Surrogate-model predictions for known or invented materials:

- Zn3Ca3Al [R-3m]: ML-r2SCAN (remark: probably metallic, and in good metals electrons carry most of the heat) theoretical minimum κL 0.678 W m-1 K-1
- monoclinic Cu3O2(BO3) [P2/m, #10]: ML-r2SCAN+U theoretical minimum κL 1.31 W m-1 K-1
- tetragonal Zr5In4Al [P4/mmm, #123]: ML-r2SCAN (remark: probably metallic, and in good metals electrons carry most of the heat) theoretical minimum κL 0.755 W m-1 K-1
- tetragonal HfPd2Mo5 [I4/mmm, #139]: ML-r2SCAN (remark: probably metallic, and in good metals electrons carry most of the heat) theoretical minimum κL 0.99 W m-1 K-1
- K3PdF5 [P4/mbm]: ML-r2SCAN theoretical minimum κL 0.666 W m-1 K-1
- Sr2Ir4InAl3 [P-4m2]: ML-r2SCAN (remark: probably metallic, and in good metals electrons carry most of the heat) theoretical minimum κL 0.650 W m-1 K-1
- trigonal Sr3Cu2HfO9 [P-3m1, #164]: ML-r2SCAN+U (remark: probably metallic, and in good metals electrons carry most of the heat) theoretical minimum κL 1.39 W m-1 K-1
- tetragonal Ca2TiGaN [P4/mmm, #123]: ML-r2SCAN (remark: probably metallic, and in good metals electrons carry most of the heat) theoretical minimum κL 1.11 W m-1 K-1
- orthorhombic CaMn(NbO4)2 [Cmcm, #63]: ML-r2SCAN+U theoretical minimum κL 1.43 W m-1 K-1
- B-type Sm2O3: ML-r2SCAN theoretical minimum κL 1.01 W m-1 K-1
- monoclinic GaGe3H4NO8 [C2, #5]: ML-r2SCAN theoretical minimum κL 1.15 W m-1 K-1
- orthorhombic Y3PtAg2 [Cmmm, #65]: ML-r2SCAN (remark: probably metallic, and in good metals electrons carry most of the heat) theoretical minimum κL 0.542 W m-1 K-1
- monoclinic RbPO3 [P2_1/c, #14]: ML-r2SCAN theoretical minimum κL 0.657 W m-1 K-1
- triclinic AgInAl4Te8 [P1, #1]: ML-r2SCAN theoretical minimum κL 0.385 W m-1 K-1
- hexagonal ScZr4N2S [P-6m2, #187]: ML-r2SCAN (remark: probably metallic, and in good metals electrons carry most of the heat) theoretical minimum κL 1.25 W m-1 K-1
- cubic Ti3LiAl [Pm-3m, #221]: ML-r2SCAN (remark: probably metallic, and in good metals electrons carry most of the heat) theoretical minimum κL 1.26 W m-1 K-1